Estimates, from a fitted model

# ML-estimated melting temperature [kelvin]; ML-estimated Debye θ [K]; ML-estimated formation enthalpy per atom [eV/atom]; ML-estimated thermal conductivity [W/m·K]; ML-estimated polycrystalline bulk modulus [gigapascals]
InBa2 = 965 130 -0.39 0.72 17.7
Ge4MoPt3 = 1303 250 -0.38 7.8 162
TlCuI3 = 626 110 -0.45 0.384 15.8
MnZrGe = 1916 410 -0.68 5.9 128
Yb2Pt (Pnma) = 1411 160 -0.89 7.2 60
F6NdRb3 = 1257 220 -3.50 1.21 31.3
La2I3Ge5 = 1110 200 -0.83 12.5 36.7
Cs2SiCl6 = 708 140 -1.90 0.61 10.6
Br3Cl3InTl = 498 130 -0.96 0.56 14.4
W0.98Nb0.02Se2 = 1648 230 -0.64 26.6 50
LuGa2 = 1547 280 -0.63 21.2 82
AlYb2 = 1050 180 -0.31 3.96 36.6
InCl3 (indium trichloride) = 681 170 -1.40 1.69 13.4
Ni2Li = 1274 420 -0.06 50 116
Mo3Tm2O12 (C2/c, no. 15) = 1397 340 -2.63 2.55 83
ScMnBr5 = 833 160 -1.62 1.08 16.8
SrAs = 1628 250 -1.20 2.12 45.8
YAs3Te3 = 1017 200 -0.60 1.03 33.7
La1.9Sm0.1C2.946 = 1934 350 -0.35 2.68 91
AlAuS2 = 1362 240 -0.82 3.53 77
Mg3In = 827 280 -0.12 86 40.2
Ce2AgSn2 = 1505 220 -0.70 1.23 61
Rb3LiTa2Se12 = 940 150 -0.87 0.68 18.3
CrYGe = 1853 330 -0.60 4.76 88
AuSrCl5 = 660 160 -1.40 0.83 21.0
YNdSe3 = 1811 240 -2.15 1.24 69
Tl2TePdCl10 = 453 130 -0.80 0.58 12.9
SrBr2O6 (C2/c, no. 15) = 770 250 -0.82 1.63 32.6
ScLiBaS3 = 1646 340 -2.16 1.64 55
MgN2 = 1180 570 -0.31 13.6 86
Tl2AlK3F8 = 849 240 -2.92 0.92 33.0
ZrNd2 = 1325 190 -0.05 9.5 43.4